Surrogate-model predictions

Calculations on TiAl₃(001)/HoRh(100) with ML-estimated r2SCAN+rVV10 yield a work of separation of 4.31 J/m².